Sr5V (No. 63)
functional: ML-r²SCAN
shear modulus: 8.2 GPa

ZnHf2Ac4Se3O9 (No. 2)
functional: ML-r²SCAN
shear modulus: 48.8 GPa

Sc2Al3Ga3Ni2Ir2 (Cmcm)
functional: ML-r²SCAN
shear modulus: 65 GPa

B7H8Ta2O3Se (No. 2)
functional: ML-r2SCAN+rVV10
shear modulus: 11.2 GPa

manganese carbonate (MnCO3) (No. 13)
functional: ML-r2SCAN+U
shear modulus: 37.2 GPa

AgPt2La2 (No. 127)
functional: ML-r²SCAN
shear modulus: 24.2 GPa

YIr3Zn2 (R-3m)
functional: ML-r²SCAN
shear modulus: 72 GPa

AgPd6Ru3Pt2Pb (Cm)
functional: ML-r²SCAN
shear modulus: 61 GPa